A fitted model's guesses for materials that may not exist (not calculations):

LaNi3 on Si(111), with segregated As was studied in ML-r2SCAN with HSE06 band edges (remark: this method failed a lab check), where its n-type Schottky barrier height equals 0.38 eV.

Within ML-r2SCAN, ScCu2Ga deposited on AlGaN2(10-10) is found to have an interface energy of 0.00 J m⁻².

The (001) surface of Sc2RhCa (space group P4/mmm) was studied in ML-r2SCAN+rVV10, where its surface energy per unit area equals 0.66 J m⁻².

Zn7MgO8 (space group Cm, No. 8) was studied in ML-r2SCAN, where its hole effective mass equals 2.05 m_0.

Ir3Ta3Ge (space group P63/m, No. 176) was studied in ML-r2SCAN+rVV10, where its estimated band gap equals 0.00 eV.

Sb(0001) on LaGaO3(120) (orthorhombic perovskite structure) was studied in ML-r2SCAN+rVV10 with HSE06 band edges, where its n-type Schottky barrier height equals 2.41 eV.

the fcc Cu(100)/orthorhombic Rb2PtS2(011) interface, coincidence cell 2 was studied in ML-r2SCAN+rVV10 (remark: this method failed a lab check), where its work of separation equals 0.65 J m⁻².

Pt6Al9Sc4Na2 (space group Pm, No. 6) was studied in ML-r2SCAN, where its modulus of rigidity (G) equals 43.2 GPa.

P63/mmc Re(0001) on Aea2 Si2CN4(100) was studied in ML-r2SCAN+rVV10 with HSE06 band edges (remark: this method failed a lab check), where its n-type Schottky barrier height equals 3.11 eV.

Within ML-r2SCAN, Al3Y2Ge(001) surface (space group Cm, No. 8) is found to have a surface energy per unit area of 1.12 J m⁻².

Within ML-HSE06+SOC, Al0.25Ga0.75As0.9375Sb0.0625/Si0.96875Sn0.03125 on Si0.5Ge0.5(001) (remark: this method failed a lab check) is found to have a VBM of Al0.25Ga0.75As0.9375Sb0.0625 relative to Si0.96875Sn0.03125 of 0.22 eV.

V_{P} in Ga2Mg5P6 (space group Pbam, No. 55) was studied in ML-r2SCAN with HSE06 band edges (remark: further charges may be stable), where its transition level ε(+/0) measured from the VBM equals 0.72 eV.

Pt4Ti3Sb4(102) surface (space group I-42m, No. 121) (from the bulk band edges) was studied in ML-HSE06, where its valence band maximum below the vacuum level equals 4.87 eV.

Within ML-r2SCAN, Si2NAsO8 (space group P-4, No. 81) is found to have a low-frequency dielectric constant of 4.44.

Tl14As12O37 (space group R3) was studied in ML-LDA, where its estimated band gap equals 2.83 eV.

P63/m Nb3Se4(10-10) on P63/mmc Hf(0001) was studied in ML-r2SCAN+rVV10 (remark: this method failed a lab check), where its work of separation equals 2.37 J m⁻².

monolayer WS2 on IrTe2 was studied in ML-r2SCAN+rVV10, where its ideal work of separation (unrelaxed) equals 0.30 J m⁻².

SO3(11-20) surface (space group P3, No. 143) was studied in ML-r2SCAN, where its surface energy per unit area equals 0.07 J m⁻².

Within ML-r2SCAN+rVV10 with HSE06 band edges, interstitial S in Ag3NbS4 (space group P-43m) (remark: further charges may be stable) is found to have a transition level ε(0/-) measured from the VBM of 2.03 eV.

a-V0.6Al0.4O2.1 on a GaN substrate was studied in ML-r2SCAN with hybrid band edges (remark: a learned potential made the glass; this method failed a lab check), where its conduction-band offset ΔE_c (V0.6Al0.4O2.1 relative to GaN) equals 1.14 eV.

Au2YSi2(103) surface (space group P4/nmm, No. 129) was studied in ML-r2SCAN, where its electron work function equals 4.33 eV.

Within ML-r2SCAN+rVV10, AlHg2LiTe4 (space group Pc, No. 7) is found to have a modulus of rigidity (G) of 13.4 GPa.

a cubic Li3Sb(110)/tetragonal BaTe3(001) stack was studied in ML-r2SCAN+rVV10 with HSE06 band edges, where its VBM of Li3Sb relative to BaTe3 equals 1.13 eV.

ZrInCuSe3 (space group P21/m, No. 11) was studied in ML-r2SCAN, where its hole effective mass equals 0.76 m_0.